Surrogate-model predictions

monoclinic Cu2SnS3(010) covered by hexagonal Hf5Si3(10-10); estimated r2SCAN+rVV10 (remark: this method failed a lab check: work of separation); interface separation energy 3.31 J m⁻²
hexagonal LiO(11-20) covered by orthorhombic OsAs2(010); estimated r2SCAN+rVV10; interface separation energy 0.87 J m⁻²
Fm-3m Pt(111) on P4/mmm CuAu(110); estimated r2SCAN+rVV10; interface separation energy 3.51 J m⁻²
α-CaF2(111) covered by cubic TmAu(111); estimated r2SCAN+rVV10 (remark: this method failed a lab check: work of separation); interface separation energy 0.83 J m⁻²
orthorhombic AlGaN2(100) [wurtzite (11-20)] covered by monoclinic MoO2(010); estimated r2SCAN+rVV10 (remark: this method failed a lab check: work of separation); interface separation energy 2.02 J m⁻²
Fm-3m Co2FeAl(110) on Fd-3m PrPt2(100); estimated r2SCAN+rVV10; interface separation energy 3.39 J m⁻²
P42/mnm Ti2N(210) on P4/mmm MnIr(101); estimated r2SCAN+rVV10; interface separation energy 3.84 J m⁻²
Im-3m K(111) on Fddd TiSi2(010); estimated r2SCAN+rVV10; interface separation energy 1.08 J m⁻²
Ibam SiSe2(110) on P-4m2 InGaP2(001) [zincblende (100)]; estimated r2SCAN+rVV10; interface separation energy 0.28 J m⁻²
Fd-3m LiZn(100) on Fd-3m YNi2(111); estimated r2SCAN+rVV10; interface separation energy 2.24 J m⁻²
hexagonal ZnO(11-20) covered by hexagonal NiSb(10-10); estimated r2SCAN+rVV10 (remark: this method failed a lab check: work of separation); interface separation energy 0.67 J m⁻²
orthorhombic InPO4(010) covered by cubic LaH2(111); estimated r2SCAN+rVV10 (remark: this method failed a lab check: work of separation); interface separation energy 2.4 J m⁻²
orthorhombic YF3(111) covered by cubic ThN(100); estimated r2SCAN+rVV10 (remark: this method failed a lab check: work of separation); interface separation energy 1.19 J m⁻²
orthorhombic ZnSiN2(010) covered by cubic LaSb(100); estimated r2SCAN+rVV10 (remark: this method failed a lab check: work of separation); interface separation energy 1.1 J m⁻²
face-centered cubic Pb(100) covered by cubic ScPt(110); estimated r2SCAN+rVV10; interface separation energy 1.53 J m⁻²
AgMg(110)–Sr-terminated SrHfO3(101) (orthorhombic perovskite structure) interface; estimated r2SCAN+rVV10 (remark: this method failed a lab check: a work of adhesion's change between two substrates); work of interfacial separation per unit area 0.74 J m⁻²